formula & theory & unrelaxed work of adhesion [J m⁻²] \\
\hline
1L-MoSe$_{2}$ contacted by platinum(110) & ML-r2SCAN+rVV10 & 1.51 \\
1L-PtSe$_{2}$ contacted by vanadium disulfide & ML-r2SCAN+rVV10 & 0.31 \\
1L-HfSe$_{2}$ contacted by cobalt(0001) & ML-r2SCAN+rVV10 & 1.03 \\
1L-SnO contacted by vanadium nitride (100) & ML-r2SCAN+rVV10 & 0.56 \\
1L-Bi$_{2}$Te$_{3}$ contacted by Td-WTe$_{2}$ & ML-r2SCAN+rVV10 & 0.25 \\
1L-WSSe (S side down) contacted by vanadium(110) & ML-r2SCAN+rVV10 & 1.90 \\
1L-HfS$_{2}$ contacted by HfSiS & ML-r2SCAN+rVV10 & 0.26 \\
1L-α-In$_{2}$Se$_{3}$ (tetrahedral indium down) contacted by silver(111) & ML-r2SCAN+rVV10 & 0.55 \\
1L-WS$_{2}$ contacted by scandium(10-10) & ML-r2SCAN+rVV10 & 2.11 \\
monolayer Bi2Se3 on Sb(01-12) & ML-r2SCAN+rVV10 & 0.34 \\
1L-MoSi$_{2}$N$_{4}$ contacted by palladium(110) & ML-r2SCAN+rVV10 & 0.75 \\
1L-HfSe$_{2}$ contacted by scandium(10-10) & ML-r2SCAN+rVV10 & 2.23 \\
1L-HfS$_{2}$ contacted by indium(101) & ML-r2SCAN+rVV10 & 0.50 \\
1L-WS$_{2}$ contacted by tantalum carbide (100) & ML-r2SCAN+rVV10 & 0.65 \\
1L-MoSSe (S side down) contacted by arsenic(01-12) & ML-r2SCAN+rVV10 & 0.39 \\
1L-GaTe contacted by palladium(111) & ML-r2SCAN+rVV10 & 1.44 \\
1L-PdS$_{2}$ contacted by copper(110) & ML-r2SCAN+rVV10 & 1.32 \\
1L-GaSe contacted by zirconium silicon selenide & ML-r2SCAN+rVV10 & 0.26 \\
1L-InSe contacted by hafnium(0001) & ML-r2SCAN+rVV10 & 4.65 \\
monolayer BiOI on TiSe2 & ML-r2SCAN+rVV10 & 0.24 \\
1L-h-BN contacted by palladium(111) & ML-r2SCAN+rVV10 & 0.54 \\
1L-GaTe contacted by tantalum(100) & ML-r2SCAN+rVV10 & 4.34 \\
1L-α-In$_{2}$Se$_{3}$ (tetrahedral indium down) contacted by Ti$_{3}$C$_{2}$Cl$_{2}$ & ML-r2SCAN+rVV10 & 0.22 \\
1L-InSe contacted by palladium ditelluride & ML-r2SCAN+rVV10 & 0.28 \\
1L-SnSe$_{2}$ contacted by tantalum(111) & ML-r2SCAN+rVV10 & 7.43 \\
1L-WSSe (Se side down) contacted by cobalt disilicide (111) & ML-r2SCAN+rVV10 & 0.37 \\
1L-PdS$_{2}$ contacted by graphite & ML-r2SCAN+rVV10 & 0.31 \\
1L-WSSe (S side down) contacted by rhodium(111) & ML-r2SCAN+rVV10 & 1.43 \\
1L-MoS$_{2}$ contacted by niobium carbide (100) & ML-r2SCAN+rVV10 & 0.73 \\
1L-GaSe contacted by zirconium silicon sulfide & ML-r2SCAN+rVV10 & 0.27 \\
1L-GeS contacted by 1T-TaS$_{2}$ & ML-r2SCAN+rVV10 & 0.33 \\
1L-ZrSe$_{2}$ contacted by cobalt(10-10) & ML-r2SCAN+rVV10 & 1.30 \\